A fitted model's guesses (not calculations)

MnGeAs4 (P21/c); ML-r2SCAN meta-GGA; Im ε_inter at ħω = 1.5 eV: 26.1
LaY5Ag4 (P4/mmm); ML-r2SCAN meta-GGA; Im ε_inter at ħω = 1.5 eV: 13.8
Rh₅MgSc₂B₂ (P4/mbm); ML-r2SCAN meta-GGA; Im ε_inter at ħω = 1.5 eV: 20.7
MnAgRu2 (P4/mmm); ML-r2SCAN meta-GGA; Im ε_inter at ħω = 1.5 eV: 38.5
Ga₃AgCa₃ (C2/m); ML-r2SCAN meta-GGA; Im ε_inter at ħω = 1.5 eV: 19.8
GaPdScSr (R3m); ML-r2SCAN meta-GGA; Im ε_inter at ħω = 1.5 eV: 15.2
Al₄Yb₂Ba (Pm); ML-r2SCAN meta-GGA; Im ε_inter at ħω = 1.5 eV: 22.9
Zn₃GaMg (P4̄m2); ML-r2SCAN meta-GGA; Im ε_inter at ħω = 1.5 eV: 41.1
Y₇Hg (Fm3̄m); ML-r2SCAN meta-GGA; Im ε_inter at ħω = 1.5 eV: 23.4
Ag₅Mg₃ (P4̄m2); ML-r2SCAN meta-GGA; Im ε_inter at ħω = 1.5 eV: 4.84
GaZn₅Cu₄ (P4/mmm); ML-r2SCAN meta-GGA; Im ε_inter at ħω = 1.5 eV: 18.9
LaZr₃CoSi₁₂Rh₁₉ (P3m1); ML-r2SCAN meta-GGA; Im ε_inter at ħω = 1.5 eV: 28.1